{"formula": "Sc4TiN5", "sg": "Immm", "xc": "ML-HSE06", "estimated E_gap [eV]": 0.00}
{"formula": "cubic SnNiSr2O6", "sg": "Fm-3m", "xc": "ML-HSE06", "estimated E_gap [eV]": 0.88}